Surrogate-model predictions

ML-r2SCAN+rVV10 predicts that I4/mcm Hf2Ge(112) on P63/mmc Nd(0001) has a work of separation per unit area of 2.63 J/m2.

ML-r2SCAN+rVV10 predicts that magnesium diboride (0001) (P6/mmm) grown on calcium orthovanadate (100) (C2/m) (remark: this method failed a lab check: work of separation) has a work of separation per unit area of 0.99 J/m2.

ML-r2SCAN+rVV10 predicts that tin selenide (010) (Cmcm) grown on cadmium tin arsenide (100) (I-42d) has a work of separation per unit area of 0.27 J/m2.

ML-r2SCAN+rVV10 predicts that P63/mmc WB2(0001) on F-43m GaAs(111)B (remark: this method failed a lab check: work of separation) has a work of separation per unit area of 3.51 J/m2.

ML-r2SCAN+rVV10 gives Pm-3m Ni3Ge(100) on Pnma SrCaSn(100) (remark: this method failed a lab check: work of separation) a work of separation per unit area of 1.9 J/m2.

ML-r2SCAN+rVV10 predicts that gallium nitride (10-10) (P6_3mc) grown on potassium triselenide (110) (Cmc2_1) has a work of separation per unit area of 0.62 J/m2.

ML-r2SCAN+rVV10 predicts that Ag3Sn(001) (Pmmn) grown on zinc telluride (100) (F-43m) (remark: this method failed a lab check: work of separation) has a work of separation per unit area of 0.65 J/m2.

ML-r2SCAN+rVV10 gives YMg(111) (Pm-3m) grown on indium antimonide (100) (F-43m) (remark: this method failed a lab check: work of separation) a work of separation per unit area of 2.53 J/m2.

ML-r2SCAN+rVV10 gives P63mc InN(0001)B on Cmcm CaSO4(100) a work of separation per unit area of 0.88 J/m2.

ML-r2SCAN+rVV10 predicts that CaPdF6(01-12) (R-3) grown on SrBiO3(011) (P2_1/c) has a work of separation per unit area of 1.29 J/m2.

ML-r2SCAN+rVV10 predicts that cadmium diarsenide (110) (I4_122) grown on tin monosulfide (100) (Pnma) has a work of separation per unit area of 0.62 J/m2.

ML-r2SCAN+rVV10 gives niobium nitride (10-10) (P-6m2) grown on silver cobalt oxide (0001) (P6_3/mmc) (remark: this method failed a lab check: work of separation) a work of separation per unit area of 1.66 J/m2.